Surrogate-model predictions

β-Si3N4 (space group P63/m), Na on Si's site next to O on N's site
functional: ML-HSE06
binding energy (positive if they attract) (Na_Si(-2) + O_N(+1) → Na_Si–O_N(-1)): 2.93 eV

ZnGaInO₄ (space group P2/m), germanium substituting for zinc next to lithium substituting for zinc, an ordered alloy
functional: ML-predicted HSE06
binding energy (positive if they attract) (between neutral defects): 3.21 eV

cuprite Cu₂O, sodium substituting for copper next to phosphorus substituting for copper
functional: ML-estimated HSE06
binding energy (positive if they attract) (Na_Cu(0) + P_Cu(0) → Na_Cu–P_Cu(0)): 0.34 eV

CuAu-type In₀.₅Ga₀.₅As, zirconium substituting for indium next to a vacant arsenic site, an ordered alloy
functional: ML-estimated HSE06
binding energy (positive if they attract) (Fermi level at mid-gap): -0.33 eV

β-Ga2O3 (space group C2/m), interstitial C next to interstitial C
functional: ML-predicted HSE06
binding energy (positive if they attract) (between neutral defects): 2.05 eV

α-quartz SiO₂ (space group P3₂21), carbon substituting for silicon next to the lithium interstitial
functional: ML-estimated HSE06
binding energy (positive if they attract) (C_Si(0) + Li_i(-1) → C_Si–Li_i(-1)): 2.17 eV

Ge-I, substitutional nitrogen atom next to a germanium self-interstitial
functional: estimated HSE06
binding energy (positive if they attract) (N_Ge(-1) + Ge_i(+2) → N_Ge–Ge_i(+1)): 2.89 eV

rutile GeO₂, boron substituting for germanium next to the fluorine interstitial
functional: ML-HSE06
binding energy (positive if they attract) (B_Ge(-1) + F_i(-1) → B_Ge–F_i(-2)): -0.13 eV

zincblende ZnS (space group F4̄3m), lithium substituting for zinc next to the nickel interstitial
functional: ML-predicted HSE06
binding energy (positive if they attract) (Fermi level at the valence band's top): 1.31 eV

corundum (Al₂O₃), zirconium substituting for aluminum next to the copper interstitial
functional: surrogate HSE06
binding energy (positive if they attract) (Zr_Al(0) + Cu_i(+1) → Zr_Al–Cu_i(+1)): 0.65 eV

zincblende GaAs, arsenic-on-gallium antisite next to titanium substituting for gallium
functional: ML-predicted HSE06
binding energy (positive if they attract) (As_Ga(+1) + Ti_Ga(+1) → As_Ga–Ti_Ga(+2)): -0.11 eV

monoclinic HfO2 (space group P21/c), N on O's site next to interstitial Na
functional: ML-estimated HSE06
binding energy (positive if they attract) (between neutral defects): 4.3 eV

3C-SiC, copper interstitial next to the manganese interstitial
functional: surrogate HSE06
binding energy (positive if they attract) (between neutral defects): 1.01 eV

baddeleyite (ZrO₂), beryllium substituting for zirconium next to scandium substituting for zirconium
functional: estimated HSE06
binding energy (positive if they attract) (Be_Zr(0) + Sc_Zr(-1) → Be_Zr–Sc_Zr(-1)): 0.57 eV

tetragonal TiSrO₃ (space group I4/mcm), nitrogen substituting for oxygen next to sulfur substituting for oxygen
functional: ML-estimated HSE06
binding energy (positive if they attract) (N_O(+2) + S_O(+2) → N_O–S_O(+4)): 0.88 eV

wurtzite GaN, aluminum substituting for gallium next to the vanadium interstitial
functional: surrogate HSE06
binding energy (positive if they attract) (Fermi level at the conduction band's bottom): 0.07 eV

w-AlN, carbon substituting for aluminum next to tin substituting for aluminum
functional: ML-estimated HSE06
binding energy (positive if they attract) (C_Al(0) + Sn_Al(+1) → C_Al–Sn_Al(+1)): 0.64 eV

zinc-blende InP (space group F-43m), Be on In's site next to Ca on In's site
functional: ML-estimated HSE06
binding energy (positive if they attract) (Fermi level at mid-gap): -0.17 eV

tungstenite (WS₂) (space group P6₃/mmc), zinc substituting for tungsten next to the hydrogen interstitial
functional: ML-estimated HSE06
binding energy (positive if they attract) (Zn_W(-2) + H_i(+1) → Zn_W–H_i(-1)): 1.66 eV

bixbyite In₂O₃, gallium substituting for oxygen next to the copper interstitial
functional: ML-predicted HSE06
binding energy (positive if they attract) (Fermi level at the host's own trapped hole's level): -2.67 eV

wurtzite ZnO (space group P63mc), Al on Zn's site next to interstitial Mn
functional: estimated HSE06
binding energy (positive if they attract) (Fermi level at the conduction band's bottom): 0.03 eV

zircon-type HfSiO₄, aluminum substituting for hafnium next to the nickel interstitial
functional: ML-estimated HSE06
binding energy (positive if they attract) (Al_Hf(0) + Ni_i(+2) → Al_Hf–Ni_i(+2)): 2.34 eV

hexagonal La₂O₃, niobium substituting for lanthanum next to strontium substituting for lanthanum
functional: estimated HSE06
binding energy (positive if they attract) (Nb_La(0) + Sr_La(-1) → Nb_La–Sr_La(-1)): 0.17 eV

bixbyite Sc₂O₃, hafnium substituting for scandium next to phosphorus substituting for oxygen
functional: ML-predicted HSE06
binding energy (positive if they attract) (between neutral defects): 3.24 eV